Machine-learning estimates for possibly hypothetical materials (not first-principles results)

orthorhombic AgAl3Sc2 [Fmmm, No. 69] | ML-r2SCAN | figure of merit ρλ along the optimal transport axis: 11.2 ×10⁻¹⁶ Ω m²
tetragonal Al8LaNi4 [I4/mmm, No. 139] | ML-r2SCAN | figure of merit ρλ along the optimal transport axis: 14.9 ×10⁻¹⁶ Ω m²
monoclinic LaRe9Zn3 [C2/m, No. 12] | ML-r2SCAN | figure of merit ρλ along the optimal transport axis: 13.8 ×10⁻¹⁶ Ω m²
orthorhombic Co2Cu2La3Si4 [Cmmm, No. 65] | ML-r2SCAN | figure of merit ρλ along the optimal transport axis: 18.2 ×10⁻¹⁶ Ω m²
Pd2VSe4 [C2/m] | ML-r2SCAN | figure of merit ρλ along the optimal transport axis: 19.7 ×10⁻¹⁶ Ω m²
tetragonal Rh4ScZn8 [I4/mmm, No. 139] | ML-r2SCAN | figure of merit ρλ along the optimal transport axis: 10.6 ×10⁻¹⁶ Ω m²
orthorhombic BaGeIn11 [Pmma, No. 51] | ML-r2SCAN | figure of merit ρλ along the optimal transport axis: 15.0 ×10⁻¹⁶ Ω m²
Ba4Sr5Ga3Pd5 [R3m] | ML-r2SCAN+rVV10 | figure of merit ρλ along the optimal transport axis: 34.6 ×10⁻¹⁶ Ω m²